Surrogate-model predictions for possibly hypothetical materials (not first-principles results).

Within ML-r2SCAN meta-GGA, MgWMo₄ [C2/m, #12] is found to have a shear modulus μ of 100 GPa.

Within ML-r²SCAN+rVV10, Zr₂PTe₂ [P3̄m1, #164] (remark: without LO-TO splitting) is found to have a top zone-centre optical mode of 319 cm⁻¹.

Within ML-HSE06 hybrid DFT, the (112̄0) facet of LiBeTiF₇ [R3, #146] (from the bulk band edges) is found to have a valence band maximum below the vacuum level of 12.01 eV.

the In₀.₂₅Al₀.₇₅P–Si₀.₀₃₁₂₅Ge₀.₉₆₈₇₅ heterointerface, strained to Ge (110) was studied in ML-HSE06 + spin-orbit coupling (remark: this method failed a lab check), where its valence band lineup (In₀.₂₅Al₀.₇₅P measured from Si₀.₀₃₁₂₅Ge₀.₉₆₈₇₅) equals -1.46 eV.

Bi₇Ir₃O₁₈ [Cm, #8] was studied in ML-r2SCAN meta-GGA, where its bare plasma frequency ωpl equals 1.00 eV.

MgGeBi4Te2O14 [R3] was studied in ML-r²SCANh, where its high-frequency dielectric constant equals 5.04.

the amorphous Hf₀.₈Zr₀.₂O₂–MoTe₂ monolayer interface was studied in ML-r²SCAN with hybrid band edges (remark: a learned potential made the glass; this method failed a lab check), where its electron barrier height equals 1.66 eV.

Within ML-r2SCAN meta-GGA, the (012̄) facet of Rb₆SO₅F₂ [P1, #1] (from the bulk band edges) is found to have a valence band maximum below the vacuum level of 2.89 eV.